| Crystal | Space group | System | Theory | Remark | Result |
|---|---|---|---|---|---|
| hexagonal CdNiO7Ti2 | P-6c2 | (20-21) face, from the bulk band edges | ML-HSE | - | ionisation energy 7.86 eV |
| a-Mo–C–H (62 at.% Mo, 24 at.% C and 14 at.% H, ρ = 2.052 g/cm³) | - | - | ML-r2SCAN+rVV10 | a learned potential made the glass | tensile modulus 207 GPa |
| K3AmTe2S | P1 | at 300 K | ML-r2SCAN+rVV10 | - | κ_L (isotopically pure) 0.73 W/m·K |
| ML MoSe2 supported on TaS2 | - | - | ML-r2SCAN+rVV10 with HSE06 band edges | this method failed a lab check | n-type Schottky barrier height 1.77 eV |
| cubic BeF | I213 | - | ML-r²SCAN | - | ΔH_f -2.48 eV atom⁻¹ |
| Ge2TeSe | P63mc | temperature: 300 | ML-r2SCAN+rVV10 | - | Tr(κ_L)/3 of the isotopically pure material at 300 K (BTE, r2SCAN functional) 2.98 W/m·K |
| orthorhombic BrSe4Y3 | Pnma | - | ML-r2SCAN+rVV10 | - | effective mass of holes 0.68 mₑ |
| Li3Pb2TaS6 | C2/m | - | ML-r²SCAN | - | effective mass of electrons 1.02 mₑ |